Surrogate-model predictions

{"compound": "monoclinic hafnium(IV) oxide", "system": "defect pair of N at an interstitial site and Se at the O position (Nᵢ–Se_O)", "method": "ML-DFT-HSE06", "E_b (positive = bound) for Se_O•• + Nᵢ•• ⇌ (Se_O–Nᵢ)•••• [eV]": -0.21}